Machine-learning estimates for possibly hypothetical materials.

BeMgSe₂ (space group I4̄2d)
functional: ML-r2SCAN and r2SCAN+rVV10
static dielectric constant: 7.4

AgTi₆CeP₄O₂₁ (space group P2₁/c)
functional: ML-PBEsol+U
static dielectric constant: 14.0

NaMnS₂O₈ (space group C2/m)
functional: ML-r2SCAN+U and HSE06
static dielectric constant: 7.2

MgKBO₃ (space group P2₁3)
functional: ML-r²SCAN
static dielectric constant: 5.78

CaSO₃ (space group P2₁/m)
functional: ML-r²SCAN
static dielectric constant: 10.5

PbNbHfCs₄O₈ (space group Cmmm)
functional: ML-PBE0
static dielectric constant: 21.0

Li₂MnO₆ (space group R3̄)
functional: ML-r2SCAN+U, with HSE06's ε∞
static dielectric constant: 10.1

InLaH₂Se₄ (space group Cc)
functional: ML-r2SCAN and r2SCAN+rVV10
static dielectric constant: 11.3